{"compound": "tetragonal calcium indium telluride CaIn₂Te₄", "space_group": "P4̄m2", "method": "ML-r2SCAN+rVV10", "effective mass (holes) [m₀]": 0.91}
{"compound": "tetragonal Hf₂N₂Te", "space_group": "P4₂/nmc", "method": "ML-DFT (r2SCAN)", "effective mass (holes) [m₀]": 0.44}
{"compound": "K2Cu(SeO4)2", "space_group": "P-1", "method": "ML-DFT (r2SCAN)", "effective mass (holes) [m₀]": 16.3}
{"compound": "orthorhombic Na₂HgGeS₄", "space_group": "Pmn2₁", "method": "ML-DFT (r2SCAN)", "effective mass (holes) [m₀]": 1.71}
{"compound": "YCdAsSe", "space_group": "P2/c", "method": "ML-HSE06 with spin-orbit coupling where it matters, averaged at 300 K, over all directions", "HSE06 mean hole effective mass m_h* [m₀]": 0.37}
{"compound": "Zr2O2SeS", "space_group": "P21", "method": "ML-r2SCAN+rVV10", "effective mass (holes) [m₀]": 0.94}
{"compound": "orthorhombic cesium sodium antimonide CsNa₅Sb₂", "space_group": "Immm", "method": "ML-r2SCAN+rVV10", "effective mass (holes) [m₀]": 0.96}
{"compound": "monoclinic sodium rhodium sulfide NaRhS₂", "space_group": "P2₁/m", "method": "ML-DFT (r2SCAN)", "effective mass (holes) [m₀]": 2.07}